At the ML-r²SCAN+rVV10 level, Ti2Se(010) on top of CaMg2As2(0001), fit 2 (remark: this method failed a lab check) shows an ideal work of separation of 1.30 J m-2.
According to ML-r²SCAN+rVV10, I41md NbAs(101) on I-42m Cu2ZnGeSe4(001) (remark: this method failed a lab check) has an ideal work of separation of 1.43 J m-2.
According to ML-r²SCAN+rVV10, BAs(110) on top of ZnAl2S4(110) (remark: this method failed a lab check) has an ideal work of separation of 0.67 J m-2.
At the ML-r²SCAN+rVV10 level, Er(0001) on top of MgTe2O5(010), fit 2 (remark: this method failed a lab check) shows an ideal work of separation of 5.62 J m-2.
At the ML-r²SCAN+rVV10 level, LiZn(100) on top of Pt2Si(100) (remark: this method failed a lab check) shows an ideal work of separation of 2.75 J m-2.
At the ML-r²SCAN+rVV10 level, K2PaF7(001) on top of Ba3V2O8(0001) (remark: this method failed a lab check) shows an ideal work of separation of 0.57 J m-2.
At the ML-r²SCAN+rVV10 level, Pm-3m LaPb3(110) on I-42m Cu2CdGeSe4(001) (remark: this method failed a lab check) shows an ideal work of separation of 1.18 J m-2.
According to ML-r²SCAN+rVV10, GaS(0001) on top of ZnSe(110) (remark: this method failed a lab check) has an ideal work of separation of 0.20 J m-2.
According to ML-r²SCAN+rVV10, B(01-12) on top of PbS(100), fit 2 (remark: this method failed a lab check) has an ideal work of separation of 1.88 J m-2.
At the ML-r²SCAN+rVV10 level, Na(110) on top of trigonal SiO2(10-10) (remark: this method failed a lab check) shows an ideal work of separation of 2.05 J m-2.
At the ML-r²SCAN+rVV10 level, cubic CuI(110) on top of SrHCl(001) (remark: this method failed a lab check) shows an ideal work of separation of 0.14 J m-2.
According to ML-r²SCAN+rVV10, hexagonal BN(0001) on top of CaS(100) (remark: this method failed a lab check) has an ideal work of separation of 0.32 J m-2.
According to ML-r²SCAN+rVV10, ZrMo2(111) on top of IrGe4(0001) (remark: this method failed a lab check) has an ideal work of separation of 4.41 J m-2.
At the ML-r²SCAN+rVV10 level, PrScO3(101) on top of Ca4Sb2O(001) (remark: this method failed a lab check) shows an ideal work of separation of 1.31 J m-2.
According to ML-r²SCAN+rVV10, ZrB2(11-20) on top of SrS(100) (remark: this method failed a lab check) has an ideal work of separation of 1.20 J m-2.
According to ML-r²SCAN+rVV10, Fd-3m LaPt2(111) on C2/c LaNbO4(010) (remark: this method failed a lab check) has an ideal work of separation of 1.49 J m-2.